Values estimated by a neural network for materials that may not exist

According to ML-r2SCAN meta-GGA, yttrium oxyselenide (space group I4/mmm, No. 139) has a static dielectric constant ε0 of 21.7.

At the ML-r2SCAN+U and HSE06 level, Y3SiO7 (space group C2221) shows a static dielectric constant ε0 of 16.8.

At the ML-r2SCAN and r2SCAN+rVV10 level, Mg2Ga2Se4S (space group P-3m1) shows a static dielectric constant ε0 of 11.1.

At the ML-HSE06 hybrid DFT level, Rh2Ge3Se3 (space group R-3) shows a static dielectric constant ε0 of 18.9.